Surrogate-model predictions

- monoclinic HfO2 (P21/c), interstitial Be next to interstitial Li: surrogate DFT-HSE06 association energy (energy cost of separating the pair) for neutral pair from neutral constituents 0.47 eV
- alpha-gallium mononitride, defect pair of an interstitial Co atom and an interstitial vanadium atom: ML-estimated DFT-HSE06 (remark: shallow levels aren't counted) ε(+5/+4) − Ev 0.48 eV
- rutile titanium(IV) oxide, Ca–Ga defect pair (Ca_Ti–Ga_Ti): ML-predicted DFT-HSE06 association energy (energy cost of separating the pair) for Fermi level at the host's own trapped hole's level 0.51 eV
- bixbyite In2O3 (Ia-3), S on O's site next to Zr on In's site: ML-estimated DFT-HSE06 (remark: shallow levels aren't counted) ε(+3/+1) − Ev 1.26 eV
- HfSiO4 (I41/amd), Cl on O's site next to N on O's site: ML-DFT-HSE06 (remark: shallow levels aren't counted) ε(0/-2) − Ev 6.42 eV
- monoclinic gallium sesquioxide, K–Si defect pair (K_Ga–Si_Ga): ML-estimated DFT-HSE06 association energy (energy cost of separating the pair) for K_Ga′′ + Si_Ga• → (K_Ga–Si_Ga)′ 1.03 eV
- C (Fd-3m), Fe migration by the interstitial mechanism, diamond-cubic, charge 0: ML-DFT-r2SCAN migration barrier 1.43 eV
- zincblende indium monophosphide, As–Ga defect pair (As_P–Ga_In): ML-predicted DFT-HSE06 association energy (energy cost of separating the pair) for As_P× + Ga_In× → (As_P–Ga_In)× 0.06 eV
- cubic yttrium sesquioxide, vacancy–Na defect pair (v_O–Na_i): ML-DFT-HSE06 (remark: shallow levels aren't counted) ε(0/-1) − Ev 5.55 eV
- diamond-cubic germanium, La–Co defect pair (La_Ge–Co_i): surrogate DFT-HSE06 association energy (energy cost of separating the pair) for La_Ge• + Co_i• → (La_Ge–Co_i)•• 0.35 eV
- alpha-aluminum(III) oxide, In–Sb defect pair (In_Al–Sb_Al): ML-estimated DFT-HSE06 (remark: shallow levels aren't counted) Ec − ε(+2/0) 3.58 eV
- HfZrO4 (Pc), Ge on Hf's site next to a vacancy of Hf, an ordered alloy: estimated DFT-HSE06 (remark: shallow levels aren't counted) ε(-2/-4) − Ev 1.92 eV